Rough figures, taken from calculations and perturbed at random

approximate HSE06 predicts that a vacancy of In next to a vacancy of O in bixbyite In2O3 [Ia-3] (remark: the host may rearrange around v_In–v_O(+2)) has an ε(2+/−) − Ev of 1.5 eV.
approximate HSE06 gives Mg on Zr's site next to Y on Zr's site in monoclinic ZrO2 [P21/c] an ε(−/3−) − Ev of 1.21 eV.
approximate HSE06 predicts that Ca on Ga's site next to interstitial Ga in beta-Ga2O3 [C2/m] has an ε(2+/0) − Ev of 4.01 eV.
approximate HSE06 predicts that a vacancy–C defect pair (V_Al–C_As) in zinc-blende aluminum arsenide (remark: C_As–v_Al(0) can rearrange into a lower defect; C_As–v_Al can rearrange into a lower defect) has an acceptor ionization energy (0/−) of 0.51 eV.
approximate HSE06 predicts that a H–Ta defect pair (H_i–Ta_Hf) in baddeleyite-type hafnia has an acceptor ionization energy (0/−) of 5.08 eV.
approximate HSE06 gives a Na–Ag defect pair (Na_Zn–Ag_Zn) in sphalerite (zinc sulphide) (remark: the host may rearrange around Ag_Zn–Na_Zn(+1)) an ε(+/0) − Ev of 0.07 eV.
approximate HSE06 predicts that La on Ca's site in CaF2 [Fm-3m] (remark: the host may rearrange around La_Ca(-1)) has an acceptor ionization energy (0/−) of 8.24 eV.
approximate HSE06 predicts that Mg on Si's site next to P on Si's site in alpha-quartz SiO2 [P3221] has an acceptor ionization energy (0/−) of 2.37 eV.